Estimates for ideal, clean interfaces

P63/mmc Os(10-10) on P-3m1 Mg3Sb2(10-11); surrogate r2SCAN+rVV10 (remark: this method failed a lab check: work of separation); work of separation 2.33 J/m²
P-1 Mg2V2O7(001) deposited on P-1 Bi4O7(010); surrogate r2SCAN+rVV10; work of separation 0.89 J/m²
I4/mcm Ir3Si(101) on Pbcm PbO(100); surrogate r2SCAN+rVV10 (remark: this method failed a lab check: work of separation); work of separation 1.08 J/m²
anti-anatase-structured Mo2N(001) with a Nb(110) overlayer; surrogate r2SCAN+rVV10 (remark: this method has passed no lab check, and failed one on pairs that react); work of separation 4.13 J/m²